Estimated by a model fitted to DFT

{"compound": "wurtzite GaN", "system": "first-neighbour pair formed by the Ca-on-Ga substitution and a single Sb atom replacing Ga", "method": "surrogate HSE06", "binding energy (positive if they attract) (Ca_Ga(-1) + Sb_Ga(+2) → Ca_Ga–Sb_Ga(+1)) [eV]": 0.93}
{"compound": "α-Al2O3", "system": "Li-on-Al substitution and Li occupying one Al site side by side", "method": "estimated HSE06", "binding energy of the neutral pair [eV]": 1.42}